Mg3S3Cl4 in Cm; ML-optB88-vdW; estimated Eg: 2.12 eV
single-layer SnSe2/TaSe2 interface; ML-r2SCAN+rVV10 with HSE06 band edges (remark: this method failed a lab check); φBn: 0.52 eV
Ca3AlBAs2P2 in Pnnm, at 300 K; ML-r2SCAN; lattice thermal conductivity without isotope scattering: 4.3 W m⁻¹ K⁻¹
Ca8Zn7BeO16 in Cm; ML-r2SCAN (remark: without LO-TO splitting); ω_max(Γ): 708 cm^-1
InMo4Se8 in F-43m, neutral Mo vacancy, Mo-rich; ML-r2SCAN; energy of formation: 2.03 eV
CsFeI3 in P63/mmc, at 300 K; ML-r2SCAN+U+rVV10; lattice thermal conductivity without isotope scattering: 0.59 W m⁻¹ K⁻¹
Sr2AgZn in Pmma; ML-r2SCAN; estimated Eg: 0.00 eV
strontium dibromide in R-3m, at 300 K; ML-r2SCAN+rVV10; lattice thermal conductivity without isotope scattering: 2.02 W m⁻¹ K⁻¹